Surrogate-model predictions

Within surrogate r2SCAN+rVV10, ScPd3(110) deposited on CsO(011) (remark: this method failed a lab check: work of separation) is found to have a work of separation of 0.61 J/m². ZnTe(100) deposited on KPrS2(10-14) was studied in surrogate r2SCAN+rVV10, where its work of separation equals 0.61 J/m². BaF2(110) deposited on LuTaO4(11-1) was studied in surrogate r2SCAN+rVV10, where its work of separation equals 0.67 J/m². the Ti-terminated Ti5Si3(0001) (Mn5Si3 type)–Fe(110) interface was studied in surrogate r2SCAN+rVV10 (remark: this method has passed no lab check, and failed one on pairs that react), where its work of separation equals 4.16 J/m². Within surrogate r2SCAN+rVV10, Nb3Se4(11-20) deposited on NbAu2(10-10) is found to have a work of separation of 2.36 J/m². RbDyS2(0001) deposited on CuGaSe2(110) was studied in surrogate r2SCAN+rVV10, where its work of separation equals 0.26 J/m². Within surrogate r2SCAN+rVV10, Cd(0001) deposited on SiC(110) [F-43m] (remark: this method failed a lab check: work of separation) is found to have a work of separation of 1.35 J/m². Within surrogate r2SCAN+rVV10, WN(10-10) deposited on V3S(100) is found to have a work of separation of 3.1 J/m². Fe3Al2Si4(001) deposited on PdTe(0001) was studied in surrogate r2SCAN+rVV10, where its work of separation equals 3.11 J/m². Within surrogate r2SCAN+rVV10, HfSi(110) deposited on hexagonal NbN(10-10) is found to have a work of separation of 2.09 J/m². Within surrogate r2SCAN+rVV10, Na(111) deposited on RbSmO2(0001) (remark: this method failed a lab check: work of separation) is found to have a work of separation of 0.21 J/m². Ru(10-10) deposited on B6O(10-11) was studied in surrogate r2SCAN+rVV10 (remark: this method failed a lab check: work of separation), where its work of separation equals 3.94 J/m². Tb2O2Te(103) deposited on DyCl3(010) was studied in surrogate r2SCAN+rVV10, where its work of separation equals 0.82 J/m². R-3 Ba2BiSbO6(10-11) on P63/mmc MgMoN2(10-10) was studied in surrogate r2SCAN+rVV10, where its work of separation equals 1.72 J/m². PdCu3(100) deposited on HfSi(110) was studied in surrogate r2SCAN+rVV10, where its work of separation equals 3.36 J/m². the Nb-terminated Nb2AlC(0001) (211 MAX type)–Pd(111) interface was studied in surrogate r2SCAN+rVV10 (remark: this method has passed no lab check, and failed one on pairs that react), where its work of separation equals 5.46 J/m². Within surrogate r2SCAN+rVV10, Pt3Si(11-1) deposited on Te2O5(10-1) (remark: this method failed a lab check: work of separation) is found to have a work of separation of 1.67 J/m². Within surrogate r2SCAN+rVV10, W2C(101) deposited on MgB2(10-10) is found to have a work of separation of 5.81 J/m². Ru(10-10) deposited on TbTe(100) was studied in surrogate r2SCAN+rVV10, where its work of separation equals 2.83 J/m². RuAl(100) deposited on YTaO4(010) was studied in surrogate r2SCAN+rVV10 (remark: this method failed a lab check: work of separation), where its work of separation equals 1.39 J/m². AuSn4(010) deposited on Te2SO7(010) was studied in surrogate r2SCAN+rVV10 (remark: this method failed a lab check: work of separation), where its work of separation equals 0.22 J/m². F-43m ScAuSn(110) on P4/nmm LiOH(001) was studied in surrogate r2SCAN+rVV10, where its work of separation equals 0.66 J/m². Within surrogate r2SCAN+rVV10, Ta5Si3(110) deposited on NbRuSb(110) (remark: this method failed a lab check: work of separation) is found to have a work of separation of 3.67 J/m². Within surrogate r2SCAN+rVV10, hexagonal La(0001) deposited on GaP(111)A (remark: this method failed a lab check: work of separation) is found to have a work of separation of 2.47 J/m². RuO2(100) deposited on Ta2Ni(110) was studied in surrogate r2SCAN+rVV10, where its work of separation equals 5.52 J/m². VB2(10-12) deposited on NdSe(100) was studied in surrogate r2SCAN+rVV10, where its work of separation equals 2.36 J/m². Mo3Ga(100) deposited on Ni2Si(001) was studied in surrogate r2SCAN+rVV10, where its work of separation equals 4.71 J/m². Within surrogate r2SCAN+rVV10, Fd-3m HfMo2(110) on P-3m1 Ti2O(01-11) is found to have a work of separation of 3.5 J/m². Within surrogate r2SCAN+rVV10, TiIr3(110) deposited on Pt3Ge(112) is found to have a work of separation of 4.39 J/m². PdSb2(111) deposited on Ti3O(0001) was studied in surrogate r2SCAN+rVV10, where its work of separation equals 3.39 J/m². ZnO(11-20) deposited on CaNb2O4(010) was studied in surrogate r2SCAN+rVV10, where its work of separation equals 1.81 J/m². Within surrogate r2SCAN+rVV10, the Y-terminated YB2(0001) (aluminium diboride type)–Rh(001) interface (remark: this method has passed no lab check, and failed one on pairs that react) is found to have a work of separation of 4.73 J/m².